Estimates, from a fitted model

Correction: the ML-estimated bandgap of Ga$_{0.878}$In$_{0.122}$As$_{0.1}$Sb$_{0.9}$ is 0.66 eV.
Correction: the ML-estimated bandgap of Cs6Tb21Se34Cl is 1.6 eV.